Rb4C9S9 in No. 2, (-111) surface plane, from the bulk band edges / ML-HSE06 / valence band maximum below the vacuum level: 5.30 eV
barium stannate in No. 194, (20-21) surface plane, from the bulk band edges / ML-HSE06 / valence band maximum below the vacuum level: 6.38 eV
ErCuS2 in No. 62, (101) surface plane, from the bulk band edges / ML-HSE06 (remark: 4f levels left out) / valence band maximum below the vacuum level: 6.12 eV
YAlOSe2 in Pca21, (110) surface, from the bulk band edges / ML-r²SCAN / valence band maximum below the vacuum level: 6.13 eV
MnCdO3 in No. 148, (4-3-11) surface plane, from the bulk band edges / ML-r²SCAN+U / valence band maximum below the vacuum level: 6.81 eV
I6Cl4O25 in No. 51, (111) surface plane, from the bulk band edges / ML-r²SCAN / valence band maximum below the vacuum level: 7.72 eV
Rb3BAs2 in No. 15, (110) surface plane, from the bulk band edges / ML-r²SCAN+rVV10 / valence band maximum below the vacuum level: 3.00 eV
Ag2MgGeTe4 in No. 121, (211) surface plane, from the bulk band edges / ML-r²SCAN+rVV10 / valence band maximum below the vacuum level: 5.37 eV
Ba2RhPaO6 in No. 225, (110) surface plane, from the bulk band edges / ML-HSE06 / valence band maximum below the vacuum level: 5.82 eV
Tl2Si2O7 in No. 191, (10-11) surface plane, from the bulk band edges / ML-HSE06 / valence band maximum below the vacuum level: 8.02 eV
Ca4In2Te5 in No. 2, (011) surface plane, from the bulk band edges / ML-r²SCAN / valence band maximum below the vacuum level: 4.11 eV
CuVO2 in No. 166, (10-14) surface plane, from the bulk band edges / ML-HSE06 / valence band maximum below the vacuum level: 4.85 eV
Ag3SbTe2S2 in C2, (100) surface, from the bulk band edges / ML-HSE06 / valence band maximum below the vacuum level: 5.52 eV
Ba8MnSiGe2S16 in No. 4, (100) surface plane, from the bulk band edges / ML-r²SCAN+rVV10 / valence band maximum below the vacuum level: 4.38 eV
Sr3Ga3N5 in C2/c, (001) surface, from the bulk band edges / ML-r²SCAN / valence band maximum below the vacuum level: 2.80 eV
La(TeO3)F in No. 11, (30-1) surface plane, from the bulk band edges / ML-r²SCAN / valence band maximum below the vacuum level: 6.40 eV